ML estimates for materials that may not exist (not simulated directly)

When SiGe (Ge content 25%)/SiGe (Ge content 43.75%), coherently strained to (001)-oriented Si0.4375Ge0.5625 is calculated with ML-HSE06 with spin–orbit coupling (remark: this method failed a lab check), the valence band step from Si0.5625Ge0.4375 to Si0.75Ge0.25 is -0.09 eV.
When InAlN (In content 18.75%)/MgZnO (Mg content 18.75%), coherently strained to (0001)-oriented Cd0.0625Zn0.9375O is calculated with ML-HSE06 with spin–orbit coupling (remark: this method failed a lab check), the valence band step from Mg0.1875Zn0.8125O to In0.1875Al0.8125N is -0.18 eV.
When InGaAs (In content 25%)/AlAsSb (Sb content 62.5%), coherently strained to (001)-oriented In0.5Al0.5As is calculated with ML-HSE06 with spin–orbit coupling (remark: this method failed a lab check), the valence band step from AlAs0.375Sb0.625 to In0.25Ga0.75As is -0.04 eV.
When In0.375Al0.625N/In0.375Ga0.625N on Al0.1875Ga0.8125N(0001) is calculated with ML-HSE06 with spin–orbit coupling (remark: this method failed a lab check), the valence band step from In0.375Ga0.625N to In0.375Al0.625N is -0.32 eV.
When HgCdTe (Hg content 68.75%)/MgTe, coherently strained to (001)-oriented CdTe is calculated with ML-HSE06 with spin–orbit coupling (remark: this method failed a lab check), the valence band step from MgTe to Hg0.6875Cd0.3125Te is 0.99 eV.
When InGaP (In content 31.25%)/ZnMgSe (Zn content 62.5%), coherently strained to (110)-oriented Ge is calculated with ML-HSE06 with spin–orbit coupling (remark: this method failed a lab check), the valence band step from Zn0.625Mg0.375Se to In0.3125Ga0.6875P is 0.78 eV.
When InAlN (In content 25%)/MgZnO (Mg content 12.5%), coherently strained to (10−10)-oriented GaN is calculated with ML-HSE06 with spin–orbit coupling (remark: this method failed a lab check), the valence band step from Mg0.125Zn0.875O to In0.25Al0.75N is -0.20 eV.
When AlP/In0.0625Al0.5Ga0.4375N, coherently strained to (0001)-oriented GaP is calculated with ML-HSE06 with spin–orbit coupling (remark: this method failed a lab check), the valence band step from In0.0625Al0.5Ga0.4375N to AlP is 0.11 eV.